# Neural-network predictions for real and hypothetical materials

Within ML-r2SCAN+rVV10, Cs2PaNb3I11F2 (P-1) is found to have an electron effective mass of 16 m_0. lutetium scandium oxide (Pnma, No. 62) was studied in ML-HSE06, where its estimated band gap E_g equals 6.5 eV. Within ML-r2SCAN+rVV10, silver indium rhodium oxide (Ag2InRhO6) (Imma, No. 74) is found to have a formation enthalpy of -0.8 eV atom⁻¹. MgPoGeSe4 (C2/m, No. 12) (temperature: 300 K) was studied in ML-r2SCAN+rVV10, where its lattice thermal conductivity without isotope scattering equals 1.9 W/mK. a Zr3Mg/HfO2 gate stack, with 4.5 O/nm² at the interface was studied in ML-r²SCAN (remark: a learned potential made the glass; this method failed a lab check), where its effective work function of the metal on the dielectric equals 3.5 eV. Within ML-HSE06 + spin-orbit coupling, the Cd0.6875Zn0.3125Te–Cd0.0625Mg0.9375Se0.375Te0.625 heterointerface on a (110) InSb substrate (remark: this method failed a lab check) is found to have a conduction band step from the first layer to the second layer of 0.4 eV. The (011) surface of BaRa3Mn2Au4O14 (P-1) was studied in an ML model of the study of adsorption in HSE06+D4 (starting from r2SCAN's structures), where its ΔE_ads(H2O) at the HSE06-D4 level equals -1.1 eV. Within ML-r2SCAN+rVV10, V(110) deposited on quartz-type GeO2(0001) (remark: this method failed a lab check) is found to have a work of separation (WoS) of 3.5 J m⁻². Within ML-HSE06, sodium tantalum telluride (NaTaTe2) (P63/mmc, No. 194) is found to have an estimated band gap E_g of 0.9 eV. Rb4As2Se5 (Cm, No. 8) (temperature: 300 K) was studied in ML-r2SCAN+rVV10, where its lattice thermal conductivity without isotope scattering equals 0.4 W/mK. Sr2Bi3 (Immm) was studied in ML-r²SCAN, where its shear modulus equals 17 GPa. zinc scandium oxide (ZnScO) (P-3, No. 147) was studied in ML-r²SCAN, where its estimated band gap E_g equals 0.0 eV.